Properties predicted by machine learning for known or invented materials:

Crystal & Method & Remark & CBO (film − the substrate) [eV] \\
\hline
NaCl(110) on top of InSb(110) & ML-r2SCAN+rVV10 with HSE06 band edges & - & 2.6 \\
Li₂AgSb(110) on top of KMgF₃(110) & ML-r2SCAN+rVV10 with HSE06 band edges & - & -1.4 \\
CaCl₂(110) on top of InP(111)A, fit 2 & ML-r2SCAN+rVV10 with HSE06 band edges & - & 2.5 \\
KF(100) on top of MgTiO₃(0001), fit 4 & ML-r2SCAN+rVV10 with HSE06 band edges & - & 1.1 \\
SrTiO₃(100) on top of Sr₂In₂O₅(100) & ML-r2SCAN+rVV10 with HSE06 band edges & - & -0.4 \\
InN(11-20) on top of SnO₂(101) & ML-r2SCAN+rVV10 with HSE06 band edges & - & -0.7 \\
tetragonal ZrO₂(001) on top of AlGaAs₂(001) [zincblende (100)], fit 3 & ML-r2SCAN+rVV10 with HSE06 band edges & - & -0.3 \\
NaBr(100) on top of CuCl(110) & ML-r2SCAN+rVV10 with HSE06 band edges & - & 1.2 \\
Pnna GeAsSe(001) on Pmc21 InGaN2(100) [wurtzite (11-20)] & ML-r2SCAN+rVV10 with HSE06 band edges & - & 0.2 \\
Li₂S(111) on top of AlAs(110) & ML-r2SCAN+rVV10 with HSE06 band edges & - & 1.3 \\
Cu₃NbSe₄(110) on top of CdSnAs₂(110) & ML-r2SCAN+rVV10 with HSE06 band edges & - & 1.6 \\
F-43m ZnS(110) on P63mc CdS(11-20) & ML-r2SCAN+rVV10 with HSE06 band edges & - & 1.3 \\
F-43m GaSb(110) on P63/mmc Na3P(0001) & ML-r2SCAN+rVV10 with HSE06 band edges & - & 0.0 \\
LiO(11-20) on top of ZnSnSb₂(100) & ML-r2SCAN+rVV10 with HSE06 band edges & - & 1.6 \\
I4/mmm SrO2(001) on P213 RuGe(110) & ML-r2SCAN+rVV10 with HSE06 band edges & - & 2.7 \\
Fm-3m SrF2(111) on P42/mnm MnF2(101) & ML-r2SCAN+rVV10 with HSE06 band edges & - & 1.1 \\
MgSe(100) on top of BaZrO₃(100) & ML-r2SCAN+rVV10 with HSE06 band edges & - & 0.4 \\
Rb₂P₃(001) on top of Ca₂Si(100) & ML-r2SCAN+rVV10 with HSE06 band edges & - & -0.2 \\
Cu₃TaSe₄(100) on top of GeSb₂Te₄(0001) & ML-r2SCAN+rVV10 with HSE06 band edges & - & 1.6 \\
GaAs(111)B on top of CaTiO₃(010) & ML-r2SCAN+rVV10 with HSE06 band edges & - & 0.2 \\
La₂Si₂O₇(011) on top of BaF₂(110) & ML-r2SCAN+rVV10 with HSE06 band edges & - & 0.6 \\
KBr(100) on top of AgGaS₂(110) & ML-r2SCAN+rVV10 with HSE06 band edges & - & 1.9 \\
AuI(001) on top of tetragonal GeO₂(110) & ML-r2SCAN+rVV10 with HSE06 band edges & - & 2.0 \\
Fm-3m PbS(111) on R-3m Sr2NBr(0001) & ML-r2SCAN+rVV10 with HSE06 band edges & - & -0.6 \\
rhombohedral CuAlO₂(01-12) on top of RbTmO₂(0001) & ML-r2SCAN+rVV10 with HSE06 band edges & 4f levels left out & -4.1 \\
GaS(0001) on top of SiO₂(100) [I-42d] & ML-r2SCAN+rVV10 with HSE06 band edges & - & -2.1 \\
MgSb₂O₆(100) on top of CuGaS₂(110) & ML-r2SCAN+rVV10 with HSE06 band edges & - & -1.5 \\
I41/a BaMoO4(101) on Pnma GeSe(001) & ML-r2SCAN+rVV10 with HSE06 band edges & - & 1.4 \\
Pmn21 Te2SO7(110) on P63/mmc MoSe2(0001) & ML-r2SCAN+rVV10 with HSE06 band edges & - & 0.7 \\
Li₃TaO₄(001) on top of PbSe(100) & ML-r2SCAN+rVV10 with HSE06 band edges & - & 2.6 \\
Ia-3 Sc2O3(100) on P42/mnm TiO2(100) & ML-r2SCAN+rVV10 with HSE06 band edges & - & 2.3 \\
Fm-3m LiCl(100) on I4/mmm Sr4As2O(001) & ML-r2SCAN+rVV10 with HSE06 band edges & - & 2.3 \\